Machine-learning estimates, not calculations

We ran estimated hybrid DFT (HSE06) on a nearest-neighbor Li_Al–P_N pair in w-aluminium nitride (remark: shallow levels aren't counted) and found that its E(0/+2) - E_VBM is 1.69 eV.
When a nearest-neighbor In_Hf–Hf_i pair in monoclinic hafnium dioxide (space group No. 14) is calculated with ML-hybrid DFT (HSE06) (remark: shallow levels aren't counted), the E(−1/0) - E_VBM is 4.81 eV.
We ran ML-predicted hybrid DFT (HSE06) on a nearest-neighbor S_C–Sc_C pair in diamond (carbon) (remark: shallow levels aren't counted) and found that its E(−1/0) - E_VBM is 4.42 eV.
When a nearest-neighbor C_O–Lu_Si pair in quartz (silicon(IV) oxide) (space group No. 154) is calculated with ML-hybrid DFT (HSE06) (remark: shallow levels aren't counted), the E(0/+1) - E_VBM is 3.88 eV.
When a nearest-neighbor Mn_i–Mn_i pair in diamond cubic elemental silicon (space group No. 227) is calculated with surrogate hybrid DFT (HSE06) (remark: shallow levels aren't counted), the E(+1/+2) - E_VBM is 0.69 eV.
We ran estimated hybrid DFT (HSE06) on a nearest-neighbor Co_i–Cr_i pair in bixbyite indium sesquioxide (remark: shallow levels aren't counted) and found that its E(+1/+2) - E_VBM is 2.1 eV.
We ran surrogate hybrid DFT (HSE06) on a nearest-neighbor K_i–Mn_i pair in 4H-carborundum (remark: shallow levels aren't counted) and found that its E(+1/+2) - E_VBM is 1.61 eV.
When a nearest-neighbor F_N–Sc_B pair in hexagonal boron nitride is calculated with ML-hybrid DFT (HSE06) (remark: shallow levels aren't counted), the E(0/+1) - E_VBM is 3.23 eV.
When a nearest-neighbor Ga_i–Ga_i pair in hexagonal gallium mononitride is calculated with ML-predicted hybrid DFT (HSE06) (remark: shallow levels aren't counted), the E(+2/+4) - E_VBM is 1.23 eV.
When As on Be's site next to Li on Be's site in wurtzite BeO (space group P63mc) is calculated with estimated hybrid DFT (HSE06) (remark: shallow levels aren't counted), the E(−4/−2) - E_VBM is 9.16 eV.
When a nearest-neighbor Sr_B–C_i pair in cubic boron monoarsenide (space group No. 216) is calculated with surrogate hybrid DFT (HSE06) (remark: shallow levels aren't counted), the E(0/+1) - E_VBM is 0.8 eV.
We ran surrogate hybrid DFT (HSE06) on a nearest-neighbor Cu_Zr–Hf_i pair in monoclinic ordered Hf0.5Zr0.5O2 (space group No. 7) (atomically ordered alloy) (remark: shallow levels aren't counted) and found that its E(−4/−3) - E_VBM is 5.44 eV.
We ran estimated hybrid DFT (HSE06) on a nearest-neighbor Si_Y–Cu_i pair in C-type yttrium(III) oxide (remark: shallow levels aren't counted) and found that its E(−2/−1) - E_VBM is 4.98 eV.
We ran estimated hybrid DFT (HSE06) on Ga on O's site next to Se on N's site in Si2N2O (space group Cmc21) (remark: shallow levels aren't counted) and found that its E(+2/+3) - E_VBM is 0.43 eV.
We ran surrogate hybrid DFT (HSE06) on a nearest-neighbor Li_Sn–F_i pair in cassiterite (tin(IV) oxide) (remark: shallow levels aren't counted) and found that its E(−4/−3) - E_VBM is 2.81 eV.
We ran estimated hybrid DFT (HSE06) on a nearest-neighbor Co_i–H_i pair in α-quartz germanium oxide (remark: shallow levels aren't counted) and found that its E(+2/+3) - E_VBM is 1.53 eV.
We ran surrogate hybrid DFT (HSE06) on a nearest-neighbor Sr_Sn–N_i pair in α-tin(II) oxide (space group No. 129) (remark: shallow levels aren't counted) and found that its E(−1/+1) - E_VBM is 0.34 eV.
We ran surrogate hybrid DFT (HSE06) on a nearest-neighbor W_Ga–V_As pair in cubic gallium monoarsenide (remark: shallow levels aren't counted) and found that its E(0/+1) - E_VBM is 0.61 eV.
When a nearest-neighbor C_O–Cu_Ga pair in beta-gallia is calculated with estimated hybrid DFT (HSE06) (remark: shallow levels aren't counted), the E(0/+1) - E_VBM is 3.12 eV.
When a nearest-neighbor Ni_Al–Ta_Al pair in alpha-aluminium oxide (space group No. 167) is calculated with estimated hybrid DFT (HSE06) (remark: shallow levels aren't counted), the E(0/+1) - E_VBM is 5.04 eV.
When Br on N's site next to interstitial Mn in β-Si3N4 (space group P63/m) is calculated with surrogate hybrid DFT (HSE06) (remark: shallow levels aren't counted), the E(−2/−1) - E_VBM is 5.42 eV.
When a nearest-neighbor C_Zn–N_O pair in wurtzite zinc monoxide (space group No. 186) is calculated with ML-hybrid DFT (HSE06) (remark: shallow levels aren't counted), the E(+1/+4) - E_VBM is 0.25 eV.
We ran ML-predicted hybrid DFT (HSE06) on interstitial H next to interstitial vanadium (V, which isn't a vacancy) in CaF2 (space group Fm-3m) (remark: shallow levels aren't counted) and found that its E(−1/0) - E_VBM is 8.42 eV.
We ran surrogate hybrid DFT (HSE06) on a nearest-neighbor Ga_Hf–Sc_Hf pair in zircon-type hafnium(IV) silicate (remark: shallow levels aren't counted) and found that its E(−2/−1) - E_VBM is 1.11 eV.
When B on Ti's site next to Zn on Ti's site in rutile TiO2 (space group P42/mnm) is calculated with ML-hybrid DFT (HSE06) (remark: shallow levels aren't counted), the E(−3/−1) - E_VBM is 0.88 eV.
When a nearest-neighbor Na_Ga–W_In pair in CuAu-type In0.5Ga0.5As (atomically ordered alloy) is calculated with estimated hybrid DFT (HSE06) (remark: shallow levels aren't counted), the E(0/+1) - E_VBM is 0.38 eV.